Estimates from a network trained on simulations for possibly hypothetical materials

Q: What does ML-r²SCAN give for Ni15Cu7La6S24 (#164)?
A: The spin polarization at the Fermi level is -40 %.

Task: estimate the ML-r²SCAN result for Zr5FeHf4 (P4/mmm).
Answer: spin polarization at the Fermi level -2 %